Crystal & Symmetry & Functional & Remark & Result \\
\hline
Cu$_3$AuS$_2$ & R$\bar{3}$m, #166 & ML-r2SCAN+rVV10 & - & mean phonon frequency 184 cm-1 \\
La$_2$O$_3$(0001) [P$\bar{3}$m1] on a WS$_2$(0001) [P6$_3$/mmc] substrate & - & ML-r2SCAN+rVV10 & - & shortest distance across 3.01 Å \\
ScTi$_3$Mn$_3$VCr$_{16}$ & P4/mmm, #123 & ML-r²SCAN & - & spin polarisation at Fermi level -5 % \\
ordered Bi₃Te₀.₅Se₀.₅S & P4, #75 & ML-r²SCAN & probably metallic, and in good metals electrons carry most of the heat & minimum lattice thermal conductivity 0.298 W/(m K) \\